## NiTiMoO$_6$ (nickel titanium molybdenum oxide) in P4mm, #99
ML-r²SCAN+U results
m$_e$*: 1.82 m_0

## GeS$_2$ in Cmce, #64
ML-r²SCAN+rVV10 results
m$_e$*: 0.67 m_0

## MgHfGe$_3$O$_9$ in P$\bar{1}$, #2
ML-r²SCAN results
m$_e$*: 0.38 m_0

## KAgTeBr$_6$ in P312, #149
ML-r²SCAN+rVV10 results
m$_e$*: 1.36 m_0

## LiBiS$_2$ (lithium bismuth sulfide) in P$\bar{3}$m1, #164
ML-r²SCAN+rVV10 results
m$_e$*: 0.31 m_0

## ThMgAsN in R-3m
ML-r²SCAN results
m$_e$*: 0.67 m_0

## NiIrF6 in Cm
ML-r²SCAN results
m$_e$*: 15.3 m_0

## Cs$_3$IO$_4$ in Imm2, #44
ML-r²SCAN+rVV10 results
m$_e$*: 1.13 m_0

## Te$_5$AsH$_6$S$_5$F$_2$ in P2, #3
ML-r²SCAN+rVV10 results
m$_e$*: 1.04 m_0

## Sr$_2$PtZrO$_6$ (strontium platinum zirconium oxide) in C2/m, #12
ML-r²SCAN results
m$_e$*: 0.50 m_0

## BaTb2Te4 in P21/c
ML-r²SCAN+rVV10 results
m$_e$*: 0.56 m_0

## RbAlP$_2$Se$_6$O in C2, #5
ML-r²SCAN+rVV10 results
m$_e$*: 0.82 m_0

## Mg$_2$NiN$_2$ (magnesium nickel nitride) in I4$_1$/a, #88
ML-r²SCAN results
m$_e$*: 2.8 m_0

## Rb$_2$HNpBr$_6$ in C2, #5
ML-r²SCAN+rVV10 results
m$_e$*: 20.8 m_0

## C3H5TaO3 in P21/c
ML-r²SCAN+rVV10 results
m$_e$*: 4.0 m_0

## Na$_2$K$_3$RuO$_6$ (sodium potassium ruthenium oxide) in C2/m, #12
ML-r²SCAN results
m$_e$*: 6.2 m_0

## C$_{14}$H$_8$Br$_2$ in P2$_1$, #4
ML-r²SCAN+rVV10 results
m$_e$*: 3.9 m_0

## SrV$_2$F$_6$ (strontium vanadium fluoride) in P$\bar{3}$1m, #162
ML-r²SCAN+U results
m$_e$*: 0.59 m_0

## GaOBr in Pca2$_1$, #29
ML-r²SCAN results
m$_e$*: 0.36 m_0

## Fe$_2$O$_3$Cl$_2$ in P$\bar{1}$, #2
ML-r²SCAN+U results
m$_e$*: 1.47 m_0

## Pd$_2$SF$_2$ in P1, #1
ML-r²SCAN results
m$_e$*: 1.29 m_0

## CsGaPo$_2$ in I4/mcm, #140
ML-r²SCAN+rVV10 results
m$_e$*: 0.30 m_0

## Cs$_3$AcSnP$_2$S$_{10}$ in P2$_1$/m, #11
ML-r²SCAN+rVV10 results
m$_e$*: 1.10 m_0

## C$_5$H$_{10}$Cl$_3$MoO$_2$ in P$\bar{1}$, #2
ML-r²SCAN+rVV10 results
m$_e$*: 16.9 m_0

## NaKHgI4 in P21/m
ML-r²SCAN+rVV10 results
m$_e$*: 0.46 m_0

## SrMgH$_3$F in Cmcm, #63
ML-r²SCAN results
m$_e$*: 0.60 m_0

## C$_6$H$_3$O$_2$NCl$_2$ in P$\bar{1}$, #2
ML-r²SCAN+rVV10 results
m$_e$*: 5.5 m_0

## BiGaHfO$_5$ (bismuth gallium hafnium oxide) in C2/c, #15
ML-r²SCAN results
m$_e$*: 0.93 m_0

## cesium barium uranium sulfide (Cs3Ba3US8) in #166
ML-r²SCAN+rVV10 results
m$_e$*: 10.6 m_0

## Cu$_2$MgSnTe$_4$ (copper magnesium tin telluride) in I$\bar{4}$2m, #121
ML-r²SCAN+rVV10 results
m$_e$*: 0.234 m_0

## Be$_5$PoTe$_4$ in I$\bar{4}$m2, #119
ML-r²SCAN+rVV10 results
m$_e$*: 0.41 m_0

## Si$_{15}$H$_{10}$BiF$_2$SeO in P$\bar{1}$, #2
ML-r²SCAN+rVV10 results
m$_e$*: 0.90 m_0